ML-DFT-r2SCAN gives IrV on amorphous HfO2 (remark: a learned potential made the glass; this method failed a lab check) an effective work function of 4.17 eV.